Neither calculated nor measured, every value below is a machine-learned model's estimate of what the named method would find. Some random noise has been added.

Result for the Cr(110)/YSi(111) (CrB structure) interface after the addition of Cl at 9.0 atoms per nm² (remark: this method has passed no lab check, and failed one on pairs that react), ML-r2SCAN+rVV10 level, relaxed separation work: about 0.87 J/m².
ML-r2SCAN+rVV10 relaxed separation work for an overlayer of In(101) on VN(001) (rock salt structure) with F at a coverage of 0.50 ML at the buried interface (remark: this method has passed no lab check, and failed one on pairs that react): 1.1 J/m².
Using ML-r2SCAN, we find that the interfacial work of separation for the Bi(0001)-on-ZrSiO4(101) (zircon structure) interface carrying 4.1 atoms of C per square nanometre (remark: not checked against measurements) is about 0.5 J/m².
The table lists the ML-r2SCAN film-substrate work of separation (including relaxation, with the impurity remaining on the surface where it is more stable) for Au(001) on In2O3(110) (bixbyite structure) with 5.5 atoms/nm² of Si trapped beneath the film (remark: not checked against measurements) as 1.4 J/m2.
Note that the ML-r2SCAN work of separation for a film of NiAl(110) on WB(110) (α-MoB structure) with O at 0.67 monolayer coverage at the interface (remark: not checked against measurements) is 0.1 J/m².
For the W(110)/rock salt-type NbC(110) interface after the addition of Al at an areal density of 10.6 nm^-2 (remark: not checked against measurements), the separation energy per unit area (after relaxation, impurity kept on the side that minimizes the energy) expected from ML-r2SCAN is about 3.3 J/m2.
We consider baddeleyite-type HfO2(111) covered first with C at a coverage of 3/4 ML and then with NiAl(110) (remark: not checked against measurements), for which the ML-r2SCAN relaxed work of separation is 0.1 J/m².
The work of separation obtained with ML-r2SCAN+rVV10 for a film of Pt(111) on WO3(001) (monoclinic tungsten trioxide structure) with an amount of N equivalent to 1/2 ML at the interface (remark: this method failed a lab check: a work of adhesion's change between two substrates) is 0.50 J/m2.
Question: For Ru(0001) bonded to B-type pentoxide-type Nb2O5(111) with B at 0.12 monolayer coverage in between (remark: not checked against measurements), what is the relaxed work of separation (cost per unit area of detaching the film, with the impurity on the more favourable face) in ML-r2SCAN? Answer: 1.2 J/m².
The ML-r2SCAN+rVV10 work of separation (relaxed separated slabs minus the joined interface, per unit area, with the impurity on its preferred side) for the Ag(111)/α-cristobalite-type SiO2(101) interface after the addition of 13.5 atoms/nm² of N (remark: this method failed a lab check: a work of adhesion's change between two substrates) is 0.4 J/m2.
The ML-r2SCAN value of the relaxed work of separation (cost per unit area of detaching the film, with the impurity on the more favourable face) for the Ag(111)/TiO2(110) (rutile structure) boundary decorated with 9.6e14 O atoms per square centimetre (remark: not checked against measurements) is 0.7 J/m2.
Q: What is the ML-r2SCAN interfacial work of separation for Ni(111) in contact with SrMoO4(001) (scheelite structure) across an interface containing H at a coverage of 1/2 ML (remark: not checked against measurements)? A: 0.1 J/m².
